Estimates, from a fitted model

Columns: ML-estimated thermal conductivity [W/(m K)]; ML-estimated incompressibility [GPa]; ML-estimated atomic volume [Å³ per atom]
Co1 Sb1 Tm1 2.38, 106, 19.7
Ca3Er2B4O12 3.23, 121, 11.7
Ag2SiS3 0.274, 54, 21
Fe1 Pt1 Sb1 10.7, 130, 18.4
tetragonal Cu1 Er1 Fe1 O5 Sr1 (P4mm) 4.27, 117, 12.1
KCoSb 4.39, 25.1, 28
monoclinic Eu1 O14 Sc1 Si4 Y1 Yb1 (C2/m) 4.00, 149, 12.7
In1 Mn1 Rb1 Se2 Te1 0.79, 22.7, 32
K1 Se2 Sm1 2.55, 37.8, 30
SbIO 1.51, 25.8, 25
monoclinic Cs1 I3 Se8 Ta6 (P2$_1$/c) 1.10, 32.5, 26
SbRu2 8.8, 195, 16.1
Cr1 Sb1 Ti1 4.83, 104, 17.3
O6 Rh1 W1 Y1 4.05, 164, 11.9
cubic Cu20 Rb3 Te13 (Fm$\bar{3}$) 1.74, 47.1, 22
Hg$_{0.98}$Zn$_{0.02}$S 0.94, 38.8, 24
Ba0.22Co0.78S 1.81, 56, 19.2
BaMg2As2 4.95, 44.8, 27
Sr$_{1.94}$Ba$_{0.06}$ZnSb$_2$ 1.01, 40.0, 32
Cl5 Pd2 Rb1 1.26, 16.0, 26
In4 Pb1 Se7 0.65, 30.2, 28
Al0.18In0.82As 6.7, 62, 27
Zr$_{0.63}$Ti$_{0.37}$CoSb 12.2, 132, 18.0
Ag1 Cs1 Te1 0.75, 21.9, 37
Ag1 Rb1 Te1 1.03, 24.5, 33
Yb$_{0.02}$ZnSiAs$_{1.88}$P$_{0.12}$O$_{0.03}$ 6.2, 76, 21
As1 Cl1 1.51, 10.2, 28
Au1 F12 Hf2 Na1 1.22, 27.1, 15.0
Si$_3$N$_{3.5616}$Al$_{0.1484}$O$_{0.22}$ 27.2, 212, 11.2
Cs3 S3 Tb1 0.69, 21.2, 36
Cs5 F1 N1 O4 S1 Si1 0.52, 26.1, 24
Ti$_{0.9566}$Sb$_{0.0503}$S$_2$ 4.46, 44.6, 19.4